Provenance: each value below was estimated by a machine-learned model emulating the named method, and none was calculated or measured. Some random noise has been added.

For the total binding energy (energy released on assembling the neutral cluster from isolated neutral defects) of a dopant-vacancy complex of composition Se2Bi2V in Si (Fd-3m), ML-estimated HSE06 yields 8.8 eV.
Result for an extra Cr atom between lattice sites with the La_Si substitutional defect as its nearest neighbour in SiGe (F-43m) (remark: all defects neutral), ML-estimated HSE06 level, defect-pair binding energy: about 1.7 eV.
For a system consisting of a defect pair in silicon with the N_i defect next to Ga on a host lattice site, the ML-estimated HSE06 binding energy (energy released when two neutral defects form a neutral pair) is 1.1 eV.
Within the ML-estimated HSE06 approximation, the binding energy (separated minus paired, all defects neutral) for one Ni atom in an interstitial position immediately neighbouring interstitial Mn in SiGe, ordered as zinc blende (the real alloy is random) takes the value 1.1 eV.
Our ML-estimated HSE06 estimate of the incremental interstitial binding energy for an extra W atom between lattice sites held at a monovacancy with one Mg substituted in its first shell in germanium (remark: all defects neutral) is about 2.6 eV.
